Surrogate-model predictions

| Formula | Space group | Case | Theory | Result |
|---|---|---|---|---|
| HfZrO4 | Pc, #7 | sodium–magnesium defect pair (NaZr–MgZr), ordered mixed crystal | surrogate HSE06 | binding energy (positive if they attract) (Mg_Zr(-2) + Na_Zr(-1) → Mg_Zr–Na_Zr(-3)) 0.41 eV |
| SiC | P63mc, #186 | interstitial nitrogen diffusion, 4H, triply negative | surrogate HSE06 | migration barrier 2.55 eV |
| monoclinic HfO2 | P21/c | Zr on Hf's site next to interstitial Co | surrogate HSE06 | binding energy (positive if they attract) (Zr_Hf(0) + Co_i(+3) → Zr_Hf–Co_i(+3)) 0.07 eV |
| α-Al2O3 | R-3c, #167 | vacancy–niobium defect pair (VAl–NbAl) | surrogate HSE06 | binding energy (positive if they attract) (Nb_Al(+2) + v_Al(-2) → Nb_Al–v_Al(0)) 2.44 eV |